Estimates, from a fitted model

For each compound: ML-estimated dielectric constant ε_∞; ML-estimated modulus of rigidity [GPa]
TmNbO4 4.6 68
kesterite-type Cu$_2$MgSnSe$_4$ 7.8 21.2
Tb$_2$ZnO$_4$ 3.8 57
Li$_3$Si$_9$N$_{13}$ 4.0 124
Ca$_2$BIO$_3$ 3.2 23.8
Al$_{0.64}$C$_{0.078}$In$_{0.052}$Ga$_{0.23}$N 4.4 102
NdFeP$_3$ 17 77
P63/mcm TmBS3 5.9 31.2
Bi$_2$Te$_{2.94}$Se$_{0.06}$ 35 18.5
Ta$_3$SiBi$_3$O$_{14}$ 5.1 53
CsTm(SeO$_4$)$_2$ 2.8 18.7
BeSiP2 9 72
Cs$_4$GeTe$_4$ 4.5 6.1
CuSbPbSe$_{1.9}$S$_{1.1}$ 12 17.3
Tl$_6$MoSe$_6$ 9 6.6
BrCl$_5$ 3.7 4.10